Neural-network predictions (not simulated directly).

[ML-r²SCAN] GaN2Nb in P63/mmc, neutral vacancy on the N sublattice, N-rich: defect formation energy = 2.83 eV
[ML-r²SCAN] BaPuSeCl2O5 in P-4, neutral Ba vacancy, Ba-rich: defect formation energy = 10.47 eV
[ML-r²SCAN] OsSiZr in Pmmn, neutral vacancy on the Os sublattice, Os-rich: defect formation energy = 1.81 eV
[ML-r²SCAN] AsLa in P-6m2, neutral vacancy on the As sublattice, As-rich: defect formation energy = 3.23 eV